Output of a DFT surrogate for materials that may not exist (not calculations):

crystal & space group & theory & maximum theoretical PV efficiency for a 0.5-micrometer-thick absorber (direct absorption only) [%] \\
\hline
C$_{12}$H$_{19}$CuN$_5$O$_2$S & P-1, #2 & ML-r2SCAN+rVV10 shifted to the HSE06 gap & 1.5 \\
KBeAlAsP & Pc & ML-r2SCAN+rVV10 shifted to the HSE06 gap & 8.1 \\